Neural-network predictions for known or invented materials (not simulated directly)

crystal & theory & remark & valence offset (film less substrate) [eV] \\
\hline
F-43m HoAuSn(110) on Cmcm InI(010) & ML-r²SCAN+rVV10 with HSE06 band edges & 4f levels left out & 0.94 \\